* O6H18Cl6N2Pb (P21/c): ML-r2SCAN+rVV10 cohesive energy 3.5 eV atom⁻¹
* ScZr₂Pd₂ (#67): ML-r²SCAN cohesive energy 5.3 eV atom⁻¹
* RbSn5Te8 (C2/m): ML-r2SCAN+rVV10 cohesive energy 3.1 eV atom⁻¹
* Pd₂Sc₁₂Ag₇ (#174): ML-r²SCAN cohesive energy 4.0 eV atom⁻¹